Predictions of a model fitted to DFT for known or invented materials

Within ML-r2SCAN+rVV10 and r2SCAN, Rb3CsSb8S14 (space group #10) is found to have a single-crystal elastic constant C12 of 12 GPa.
Within ML-r2SCAN, Pt4CoFe (space group #129) is found to have a single-crystal elastic constant C12 of 123 GPa.
Within ML-r2SCAN+rVV10 and r2SCAN, WRb2Se4 (space group #62) is found to have a single-crystal elastic constant C12 of 10 GPa.
Rh4Ga6HfSr4 (space group #6) was studied in ML-r2SCAN, where its single-crystal elastic constant C12 equals 44 GPa.
Within ML-r2SCAN, Zn3Ir2 (space group #83) is found to have a single-crystal elastic constant C12 of 143 GPa.
Within ML-r2SCAN, Cd2AuNd (space group #63) is found to have a single-crystal elastic constant C12 of 58 GPa.
Mn2GaO5B (space group #6) was studied in ML-r2SCAN+U, where its single-crystal elastic constant C12 equals 111 GPa.
Within ML-r2SCAN, SnCu2LaP (space group #129) is found to have a single-crystal elastic constant C12 of 62 GPa.
Within ML-r2SCAN, Rh2Te2S (space group #11) is found to have a single-crystal elastic constant C12 of 51 GPa.
Within ML-r2SCAN, YbZn (space group Pm-3m) is found to have a single-crystal elastic constant C12 of 35 GPa.
Within ML-r2SCAN, HgHFe4 (space group #216) is found to have a single-crystal elastic constant C12 of 105 GPa.
Within ML-r2SCAN, Mg2La3 (space group #127) is found to have a single-crystal elastic constant C12 of 22 GPa.
Ag2Y6S (space group #225) was studied in ML-r2SCAN, where its single-crystal elastic constant C12 equals 43 GPa.
Within ML-r2SCAN, PdMn2 (space group #51) is found to have a single-crystal elastic constant C12 of 96 GPa.
SrYMn2O6 (space group Amm2) was studied in ML-r2SCAN+U, where its single-crystal elastic constant C12 equals 125 GPa.
Within ML-r2SCAN+rVV10, Ti2H3AgN4 (space group #15) is found to have a single-crystal elastic constant C12 of 55 GPa.